Rough figures, taken from calculations and perturbed at random

approximate HSE06 run on β-Ga2O3, N on O's site next to N on O's site finished: charge-conserving binding energy for N_O(+1) + N_O(+1) → N_O–N_O(+2) = 2.45 eV
approximate HSE06 run on α-quartz SiO2, Al_Si-N_O complex finished: fixed-charge binding energy for Al_Si(-1) + N_O(-1) → Al_Si–N_O(-2) = -1.87 eV
approximate HSE06 run on baddeleyite-type HfO2, 1NN complex of Lu substituting for Hf with the Y-on-Hf substitution finished: stabilization energy of the pair in Lu_Hf(-1) + Y_Hf(-1) → Lu_Hf–Y_Hf(-2) = -0.26 eV
approximate HSE06 run on c-BN, C_N substitutional defect directly beside C on the B sublattice finished: reaction energy gain for C_B(+1) + C_N(-1) → C_B–C_N(0) = 1.98 eV
approximate HSE06 run on Hf0.5Zr0.5O2 in hafnia's polar orthorhombic form, with Hf and Zr in alternate (001) planes, substitutional Ga on the Hf site in the first coordination shell of the Ga_Hf substitutional defect (remark: some electrons of Ga_Hf–Ga_Hf(-4) may be the host's own; some electrons of Ga_Hf(-3) may be the host's own; the host may rearrange around Ga_Hf(-3)) finished: binding energy (positive if they attract) (Ga_Hf(-3) + Ga_Hf(-1) → Ga_Hf–Ga_Hf(-4)) = 0.32 eV
approximate HSE06 run on wurtzite GaN in P63mc, vacancy on the Ga sublattice adjacent to Zn occupying one Ga site (remark: Zn_Ga–v_Ga(0) can rearrange into a lower defect; the host may rearrange around Zn_Ga–v_Ga(0); Zn_Ga–v_Ga can rearrange into a lower defect) finished: energy released by the reaction Zn_Ga(-1) + v_Ga(+1) → Zn_Ga–v_Ga(0) = 1.08 eV
approximate HSE06 run on monoclinic ZrO2 in P21/c, Mg_Zr substitution paired with a F_i interstitial (remark: Mg_Zr–F_i(-1) can rearrange into a lower defect; Mg_Zr–F_i can rearrange into a lower defect; the host may rearrange around F_i(0); F_i can rearrange into a lower defect) finished: charge-neutral pair binding energy = 0.83 eV
approximate HSE06 run on wurtzite AlN, Be at an Al site paired with a H interstitial finished: charge-conserving binding energy for Be_Al(-1) + H_i(+1) → Be_Al–H_i(0) = 1.74 eV
approximate HSE06 run on crystalline InGaZnO4, with Ga and Zn ordered in rows, Sn on Ga's site next to Zn on Ga's site finished: fixed-charge binding energy for Sn_Ga(+1) + Zn_Ga(-1) → Sn_Ga–Zn_Ga(0) = 0.94 eV
approximate HSE06 run on c-Si, vacancy left by a missing Si atom and N on the Si sublattice on neighbouring sites finished: defect-pair binding energy for N_Si(0) + v_Si(-1) → N_Si–v_Si(-1) = 1.67 eV
approximate HSE06 run on rock-salt MgO, Li occupying one Mg site immediately neighbouring N occupying one O site finished: binding energy (positive if they attract) (Fermi level at the conduction band's bottom) = -0.6 eV
approximate HSE06 run on 4H-SiC, vacancy on the carbon site beside a magnesium atom occupying a silicon site finished: binding energy with pair and constituents neutral = 5.13 eV